ML-r²SCAN with HSE06's shift predicts that non-crystalline Ge0.06Sb0.37Se0.57 (remark: a learned potential made the glass; this method failed a lab check) has an estimated optical band gap (Tauc) of 1.27 eV.

ML-r2SCAN meta-GGA gives GaO48Rb24W7 (space group P-1) a bulk modulus of 26.7 GPa.

ML-r²SCAN with HSE06 band edges gives the Ga2AsP(110)/VPt2 interface (remark: this method failed a lab check) an electron barrier height of 1.06 eV.

ML-r2SCAN meta-GGA gives the (20-1) surface of Ba2BeS3 (space group C2/m) an E_vac − E_VBM of 4.48 eV.

ML-r²SCAN+U predicts that AlFeMgTe4 (space group P4122) has an estimated Eg of 0.36 eV.

ML-r2SCAN meta-GGA predicts that Sr2CaSn2 (space group P4/mbm) has an estimated Eg of 0.00 eV.

ML-r²SCAN+rVV10 gives the Ni(111)–1L TiS3 interface an unrelaxed W_sep of 2.31 J/m^2.

ML-r²SCAN with hybrid band edges gives Hf0.7Sn0.3O2 in contact with Ge (remark: a learned potential made the glass; this method failed a lab check) a CBO (Hf0.7Sn0.3O2 minus Ge) of 1.49 eV.